Machine-learning estimates, not calculations

At the ML-estimated HSE06 level, a complex of the K-on-Sn substitution and Li on the Sn sublattice at nearest-neighbour separation in romarchite (SnO) (remark: shallow levels aren't counted) shows a transition level above valence band (0/-1) of 0.17 eV.

According to surrogate HSE06, interstitial Li next to interstitial O in monoclinic HfO2 (space group P21/c) (remark: shallow levels aren't counted) has an energy of the +1/-1 transition above the valence band top of 2.12 eV.

At the ML-predicted HSE06 level, the F_O-Fe_Al pair in α-Al2O3 (space group R-3c) (remark: shallow levels aren't counted) shows a +2/+1 ionization level above the VBM of 0.63 eV.

At the ML-estimated HSE06 level, a F atom at an interstitial site beside a B_Si substitution in 4H-SiC (remark: shallow levels aren't counted) shows a transition level above valence band (0/-2) of 2.16 eV.

According to surrogate HSE06, a nearest-neighbor pair of Ti substituting for Ga and S replacing a P atom in zinc-blende GaP (space group F-43m) (remark: shallow levels aren't counted) has a E(+1/0) − E_VBM of 1.3 eV.

At the estimated HSE06 level, Lu on Al's site next to Mn on Al's site in wurtzite AlN (remark: shallow levels aren't counted) shows a transition level for +1/0 relative to the VBM of 1.31 eV.

According to estimated HSE06, a Sb_Si substitution beside Mg in place of one Si atom in silicon (remark: shallow levels aren't counted) has a thermodynamic charge transition level (0/-1) from the valence band of 0.32 eV.

At the estimated HSE06 level, Zn on C's site next to interstitial Ni in diamond (remark: shallow levels aren't counted) shows a ε(0/-1) above the valence band maximum of 2.59 eV.